# Properties predicted by machine learning for known or invented materials

ML-r2SCAN run on Cr3Ru (P4/mmm) finished: modulus of rigidity (G) = 110 GPa
ML-r2SCAN run on Ta4IrSi3 (I4/mcm) finished: modulus of rigidity (G) = 108 GPa
ML-r2SCAN run on Hf4Zn2ON (P-3m1) finished: modulus of rigidity (G) = 86 GPa
ML-r2SCAN run on Sr2CuTeO6 (I-4m2) finished: modulus of rigidity (G) = 56 GPa
ML-r2SCAN run on Y3Mg3Pd2Ag (P-62m) finished: modulus of rigidity (G) = 20.3 GPa
ML-r2SCAN run on VZn5 (P4/mmm) finished: modulus of rigidity (G) = 48.9 GPa
ML-r²SCAN+rVV10 run on LiNi2P3O10 (P21/m) finished: modulus of rigidity (G) = 58 GPa
ML-r2SCAN run on HgZnSb2 (P21/c) finished: modulus of rigidity (G) = 19.0 GPa
ML-r²SCAN+U run on HfZrFe2O7 (P21/c) finished: modulus of rigidity (G) = 80 GPa
ML-r²SCAN+rVV10 run on Sr6Ta2SN (Fm-3m) finished: modulus of rigidity (G) = 24.6 GPa
ML-r²SCAN+U+rVV10 run on SrMo2O4 (Fd-3m) finished: modulus of rigidity (G) = 19.2 GPa
ML-r²SCAN+rVV10 run on cubic ZrMo2O8 (P213) finished: modulus of rigidity (G) = 29.1 GPa